formula & symmetry & method & Pugh's ductility index (B/G) \\
\hline
Al$_{9}$VO$_{20}$ & #2 & ML-r2SCAN+U+rVV10 & 1.76 \\